formula	functional	remark	density (d) [g cm⁻³]
amorphous Ge56S24Se20	ML-r²SCAN+rVV10	a learned potential made the glass	4.32
melt-quenched amorphous In–Ag–Se (18 at.% In, 6 at.% Ag and 76 at.% Se)	ML-r²SCAN+rVV10	a learned potential made the glass	5.19
melt-quenched amorphous HfZrZnLaOx (Hf:Zr:Zn:La = 58:20:18:4)	ML-r²SCAN+rVV10	a learned potential made the glass	8.05
amorphous Al94Si6 oxynitride with 10% N	ML-r²SCAN+rVV10	a learned potential made the glass	3.12
melt-quenched amorphous SiZrBOx (Si:Zr:B = 68:28:4)	ML-r²SCAN+rVV10	a learned potential made the glass	2.98
a-Ba–Hf–Y–Si (52 at.% Ba, 30 at.% Hf, 12 at.% Y and 6 at.% Si)	ML-r²SCAN	a learned potential made the glass	5.58
a-Fe–Co–Bi (38 at.% Fe, 32 at.% Co and 30 at.% Bi)	ML-r²SCAN	a learned potential made the glass	9.34
melt-quenched amorphous Si-B-La-O-N (cation ratio Si:B:La = 75:20:5, N/(N+O) = 0.46)	ML-r²SCAN+rVV10	a learned potential made the glass	2.78
melt-quenched amorphous SnInHfZnOx (Sn:In:Hf:Zn = 64:21:10:5)	ML-r²SCAN+rVV10	a learned potential made the glass	6.92
melt-quenched amorphous Si-La-Hf-O-N (cation ratio Si:La:Hf = 70:20:10, N/(N+O) = 0.25)	ML-r²SCAN+rVV10	a learned potential made the glass	4.19
melt-quenched amorphous ZrWScOx (Zr:W:Sc = 64:22:14)	ML-r²SCAN+rVV10	a learned potential made the glass	5.65
melt-quenched amorphous Ga–Ge–Te (9 at.% Ga, 33 at.% Ge and 58 at.% Te)	ML-r²SCAN+rVV10	a learned potential made the glass	5.41
melt-quenched amorphous HfTiInOx (Hf:Ti:In = 70:22:8)	ML-r²SCAN+rVV10	a learned potential made the glass	8.21
amorphous Fe60Ta27Si13 oxide	ML-r²SCAN+rVV10	a learned potential made the glass	5.73
amorphous W53B38N9	ML-r²SCAN	a learned potential made the glass	14.92
melt-quenched amorphous TaWNbOx (Ta:W:Nb = 53:31:16)	ML-r²SCAN+rVV10	a learned potential made the glass	6.08